Machine-learning estimates, not calculations

1. diamond cubic Si (space group Fd-3m), Pd on Si's site next to a vacancy of Si: ML-predicted DFT-HSE06 (remark: shallow levels aren't counted) double acceptor level (-/2-) above E_v 0.82 eV
2. beta-Si3N4 (space group P63/m), B_Si-Zn_Si pair: ML-estimated DFT-HSE06 association energy (> 0 is attractive) for B_Si^0 + Zn_Si^0 + h⁺ -> (B_Si–Zn_Si)^+ 0.73 eV
3. α-Al2O3 (space group R-3c), vacancy of Al next to interstitial O: ML-DFT-HSE06 association energy (> 0 is attractive) for V_Al^3- + O_i^0 -> (V_Al–O_i)^3- 0.81 eV
4. SnO2 (space group P42/mnm), Br migration by the interstitial mechanism, rutile, charge +1: ML-estimated DFT-r2SCAN migration barrier 0.52 eV
5. indium gallium zinc oxide (InGaZnO4) (space group P2/m), Ca_Ga-V_Zn pair, alloy in an ordered configuration: ML-predicted DFT-HSE06 (remark: shallow levels aren't counted) transition level (0/2-) above E_v 1.73 eV
6. 4H-SiC (space group P63mc), F on C's site next to I on C's site: surrogate DFT-HSE06 association energy (> 0 is attractive) for p-type limit, E_F = E_v -2.04 eV
7. zinc-blende GaAs (space group F-43m), C_Ga-Mo_Ga pair: ML-predicted DFT-HSE06 association energy (> 0 is attractive) for C_Ga^+ + Mo_Ga^0 -> (C_Ga–Mo_Ga)^+ 0.22 eV
8. bulk 2H-WSe2, Sc_i migration, 3+ charge state: surrogate DFT-HSE06 migration barrier 1.32 eV
9. wurtzite GaN (space group P63mc), B_Ga-Cl_N pair: ML-estimated DFT-HSE06 (remark: shallow levels aren't counted) transition level (2+/0) above E_v 2.94 eV
10. fluorite CaF2, C_Ca-Na_Ca pair: ML-estimated DFT-HSE06 association energy (> 0 is attractive) for C_Ca^3- + Na_Ca^- -> (C_Ca–Na_Ca)^4- -0.74 eV
11. magnesium oxide (MgO) (space group Fm-3m), Y_Mg-V_O pair: ML-estimated DFT-HSE06 (remark: shallow levels aren't counted) donor level (+/0) above E_v 5.73 eV
12. zinc-blende GaP, Al_Ga-Cl_P pair: ML-predicted DFT-HSE06 association energy (> 0 is attractive) for Al_Ga^0 + Cl_P^0 -> (Al_Ga–Cl_P)^0 0.33 eV
13. monoclinic ZrO2 (space group P21/c), Co_i-Cu_i pair: ML-estimated DFT-HSE06 (remark: shallow levels aren't counted) double donor level (2+/+) above E_v 3.79 eV
14. 2H-WS2 (space group P63/mmc), C_S-Zr_W pair: surrogate DFT-HSE06 association energy (> 0 is attractive) for C_S^0 + Zr_W^- -> (C_S–Zr_W)^- 0.42 eV
15. HfZrO4 (space group Pc), W on Hf's site next to a vacancy of O, an ordered alloy: ML-predicted DFT-HSE06 association energy (> 0 is attractive) for neutral defects 0.77 eV
16. β-Ga2O3 (space group C2/m), Li_i-Na_i pair: ML-DFT-HSE06 association energy (> 0 is attractive) for neutral defects -0.19 eV
17. hafnon (HfSiO4), C_i-H_i pair: ML-DFT-HSE06 (remark: shallow levels aren't counted) transition level (+/-) above E_v 3.79 eV
18. wurtzite AlN, V_N-mediated C_N diffusion, 2- charge state: estimated DFT-HSE06 migration barrier 4.78 eV
19. α-quartz SiO2 (space group P3221), P_O-S_O pair: surrogate DFT-HSE06 (remark: shallow levels aren't counted) double donor level (2+/+) below E_c 6.31 eV
20. monoclinic HfO2 (space group P21/c), O on Hf's site next to interstitial Cr: ML-predicted DFT-HSE06 (remark: shallow levels aren't counted) transition level (4+/3+) above E_v 1.03 eV
21. wurtzite ZnO (space group P63mc), Mg_Zn-P_Zn pair: ML-DFT-HSE06 (remark: shallow levels aren't counted) transition level (3+/+) above E_v 1.74 eV
22. cuprite Cu2O, C_O-Zn_Cu pair: surrogate DFT-HSE06 association energy (> 0 is attractive) for C_O^- + Zn_Cu^0 -> (C_O–Zn_Cu)^- 1.44 eV
23. bixbyite In2O3 (space group Ia-3), Si on O's site next to interstitial Co: surrogate DFT-HSE06 association energy (> 0 is attractive) for Si_O^2+ + Co_i^+ -> (Si_O–Co_i)^3+ 0.15 eV
24. rutile GeO2 (space group P42/mnm), I_O-N_O pair: estimated DFT-HSE06 association energy (> 0 is attractive) for I_O^2+ + N_O^0 -> (I_O–N_O)^2+ 1.07 eV